Rough figures, taken from calculations and perturbed at random

formula; space group; case; method; remark; rate-limiting migration barrier (in all three dimensions) [eV]
TaC; Fm-3m; substitutional Mo on the Ta sublattice diffusing with a Ta vacancy, rock-salt; approximate r2SCAN; The lowest form has the vacancy as far from the guest as the definition allows, so they may repel, and be kept together only by the definition; 4.87